{"formula": "hexagonal YSc₂Ta₇Ga₂O₂₅", "sg": "P6₃/mmc, hexagonal", "xc": "ML-DFT-r2SCAN", "low-frequency dielectric constant": 32.7}